# Predictions of a model fitted to DFT for known or invented materials

[ML-r2SCAN+rVV10] SrAu2GeSe4 (I222): highest Γ-point LO phonon wavenumber = 278 cm-1
[ML-r2SCAN] KSr4(BTe3)3 (Ama2): highest Γ-point LO phonon wavenumber = 650 cm-1
[ML-r2SCAN] KCa2NbN8 (P1): highest Γ-point LO phonon wavenumber = 1756 cm-1
[ML-r2SCAN] MgSeO4 (P2_1/c): highest Γ-point LO phonon wavenumber = 986 cm-1